Estimates for ideal, clean interfaces

When rhombohedral MoB₂(10-11) on top of cubic CoAl(110) is calculated with ML-r2SCAN+rVV10, the work of separation per unit area is 4.68 J/m². When cubic ScN(100) on top of hexagonal LiO(0001) is calculated with ML-r2SCAN+rVV10, the work of separation per unit area is 1.1 J/m².